Estimated by a model fitted to DFT

crystal; space group; system; functional; migration barrier [eV]
4H-SiC; P6₃mc; C-vacancy-assisted migration of C-site In, singly negative; surrogate r2SCAN; 5.44
ZnSe; F-43m; S migration by the interstitial mechanism, zinc-blende, charge +2; ML-HSE06; 0.92